Estimates for ideal, clean interfaces

Crystal & Theory & Remark & Result \\
\hline
Cu3Au(111) on AlF3(11−20) (rhombohedral trifluoride structure) & surrogate r2SCAN+rVV10 & this method failed a lab check: a work of adhesion's change between two substrates & ideal work of separation (W_sep) 0.3 J/m² \\
P63/mmc Mo2GaC(10-12) on Fm-3m Ag(110) & surrogate r2SCAN+rVV10 & - & separation work 2.2 J/m² \\
cubic Nb(100) deposited on tetragonal TmOI(001) & surrogate r2SCAN+rVV10 & this method failed a lab check: work of separation & separation work 0.9 J/m² \\
rhombohedral Ba₂PCl(101̄4) deposited on cubic BaSe(100) & surrogate r2SCAN+rVV10 & - & separation work 0.9 J/m² \\
tetragonal CoPt(100) deposited on orthorhombic Bi₂SiO₅(110) & surrogate r2SCAN+rVV10 & this method failed a lab check: work of separation & separation work 1.5 J/m² \\
orthorhombic Ir₂Si(001) deposited on cubic VTc(100) & surrogate r2SCAN+rVV10 & - & separation work 5.2 J/m² \\
hexagonal MoSe₂(0001) deposited on orthorhombic BaPdS₂(010) & surrogate r2SCAN+rVV10 & - & separation work 0.4 J/m² \\
trigonal Ti₃O(101̄0) deposited on orthorhombic YAlO₃(110) & surrogate r2SCAN+rVV10 & this method failed a lab check: work of separation & separation work 2.4 J/m² \\
Pnma Ni2Si(101) on I-42d AgAlSe2(110) & surrogate r2SCAN+rVV10 & this method failed a lab check: work of separation & separation work 1.5 J/m² \\
R-3m Sr3P2O8(0001) on P42/mnm NiF2(101) & surrogate r2SCAN+rVV10 & - & separation work 0.6 J/m² \\
Au(001) on CaO(110) (rock salt structure) & surrogate r2SCAN+rVV10 & this method failed a lab check: a work of adhesion's change between two substrates & ideal work of separation (W_sep) 1.3 J/m² \\
cubic PdSb₂(111) deposited on trigonal CaMg₂N₂(0001) & surrogate r2SCAN+rVV10 & this method failed a lab check: work of separation & separation work 1.2 J/m² \\
Pbcn W2C(101) on P63/mmc Pt2Si3(0001) & surrogate r2SCAN+rVV10 & - & separation work 3.9 J/m² \\
tetragonal NbP(101) deposited on hexagonal BN(0001) & surrogate r2SCAN+rVV10 & this method failed a lab check: work of separation & separation work 0.3 J/m² \\
tetragonal ZrSiSe(001) deposited on tetragonal TiAl₃(001) & surrogate r2SCAN+rVV10 & - & separation work 1.4 J/m² \\
Pm-3m FeNi3(111) on P63/mmc Ta4AlC3(0001) & surrogate r2SCAN+rVV10 & - & separation work 5.1 J/m² \\